Predictions of a model fitted to DFT

formula  space group  system  method  remark  result
film of tungsten (100) [Im-3m] on sodium chloride (100) [Fm-3m]  -  -  ML-r2SCAN+rVV10 with HSE06 band edges  this method failed a lab check  E_c − E_F at the interface 1.24 eV
Au2Fe2Ge2N  C2/m, No. 12  -  ML-HSE  -  predicted band-gap energy 0.00 eV
tantalum (110) bonded to barium tungstate (001) (scheelite type)  -  -  ML-r2SCAN+rVV10 with HSE06 band edges  -  E_c − E_F at the interface 1.53 eV
single-layer zirconium diselenide in contact with silver (110)  -  -  ML-r2SCAN+rVV10  -  rigid work of separation 0.89 J m⁻²
LaWN3  P3_1, No. 144  -  ML-r²SCAN  without LO-TO splitting  highest optical phonon frequency at Γ 965 cm-1
W2BaSi2B6P12  C2  -  ML-HSE  -  E_f -0.37 eV atom⁻¹
SnO2  Pbcn, No. 60  Co(Sn), at the chemical potential limit most favorable to the defect  ML-r2SCAN with HSE06 band edges  further charges may be stable  formation energy with the Fermi level at midgap 2.02 eV
Rh  -  dilute Ti impurity  ML-r²SCAN  -  enthalpy of solution from the pure element -2.68 eV
Zr8H8Cu2Mo4N4Te13  P-1, No. 2  -  ML-r2SCAN+rVV10  -  predicted band-gap energy 0.10 eV
KCuHfSe3  Cmcm, No. 63  -  ML-r²SCAN  -  hole effective mass 0.50 m_e
CsBiF4  Pnma, No. 62  (101) surface plane  ML-r²SCAN  -  valence band maximum below the vacuum level 6.60 eV
LaSi2  Cmcm, No. 63  Si/La site exchange, charge: 0  ML-r²SCAN  -  swap energy ΔE_swap for two nearby atoms 4.10 eV
crystalline calcium on top of a-Al2O3  -  -  ML-r²SCAN  a learned potential made the glass; this method failed a lab check  gate electrode EWF 3.17 eV
BaPd5Ge2  Immm  -  ML-r²SCAN  -  shear modulus G 38.6 GPa
amorphous As45Mg44Y11 oxynitride with 22% N  -  -  ML-r²SCAN  a learned potential made the glass  predicted E_gap (incl. tail states) 2.93 eV
SnAs2  Pa-3, No. 205  -  ML-r²SCAN  -  E_f 0.00 eV atom⁻¹
Ga0.1875In0.8125P/gallium antimonide interface, pseudomorphic on GaAs0.1875Sb0.8125(001)  -  -  ML-HSE06 with spin–orbit coupling  this method failed a lab check  valence band offset (In0.8125Ga0.1875P relative to GaSb) -0.89 eV
crystalline Ir3Ag on top of a-ZrO2, with 2 interfacial O atoms per nm²  -  -  ML-r²SCAN  a learned potential made the glass; this method failed a lab check  gate electrode EWF 5.15 eV
barium orthotitanate (10-1) [P2_1/c]/gallium nitride (110) [F-43m] heterointerface  -  -  ML-r2SCAN+rVV10 with HSE06 band edges  -  valence band offset (Ba2TiO4 relative to GaN) -1.46 eV
Ag3RuF7  Cm  interstitial F, in the growth that favours it most  ML-r2SCAN with HSE06 band edges  further charges may be stable  formation energy with the Fermi level at midgap 0.43 eV
Si0.96875Sn0.03125/Si0.53125Ge0.46875 on GaAs(001)  -  -  ML-HSE06 with spin–orbit coupling  this method failed a lab check  conduction band offset (Si0.53125Ge0.46875 relative to Si0.96875Sn0.03125) 0.33 eV
Mg0.3125Hg0.6875S/Zn0.3125Hg0.6875S interface, pseudomorphic on GaAs(001)  -  -  ML-HSE06 with spin–orbit coupling  this method failed a lab check  valence band offset (Hg0.6875Mg0.3125S relative to Hg0.6875Zn0.3125S) -0.15 eV
niobium diselenide (0001) [P6_3/mmc]/zirconia (101) [P4_2/nmc] interface  -  -  ML-r2SCAN+rVV10  this method failed a lab check  ideal work of separation (W_sep) 0.42 J m⁻²
Y2Mg8Ta3NbN14  P1, No. 1  V(N), at the chemical potential limit most favorable to the defect  ML-r2SCAN with HSE06 band edges  further charges may be stable  formation energy with the Fermi level at midgap 0.18 eV
a-Hf13Ge11Nb5.2Si3.2O67.5  -  -  ML-r2SCAN+rVV10  a learned potential made the glass  formation energy per atom -2.80 eV atom⁻¹
NbO on CdZnTe2(001)  -  -  ML-r2SCAN with HSE06 band edges  this method failed a lab check  E_c − E_F at the interface 0.83 eV
bilayer of CrNiSe3  -  -  ML-r2SCAN+rVV10  this method failed a lab check  work of adhesion (W_ad) 0.403 J m⁻²
PtGeBi  P2/m  -  ML-r²SCAN  -  shear modulus G 28.8 GPa
Zn2Ge2AsP3  C2, No. 5  (021) surface plane  ML-r²SCAN  -  surface energy per unit area 0.89 J m⁻²
Cd2O(OH)2  P-3m1, No. 164  for T = 300 K  ML-r²SCAN  -  isotopically pure lattice thermal conductivity 6.3 W m-1 K-1
TiPt2Ga2  Pmmn, No. 59  -  ML-r²SCAN  -  shear modulus G 46.8 GPa
NaAgAl2S4  Pc  -  ML-r2SCAN, quasi-harmonic to first order  -  mean linear thermal expansion coefficient at 300 K from r2SCAN 8.7 ×10⁻⁶ K⁻¹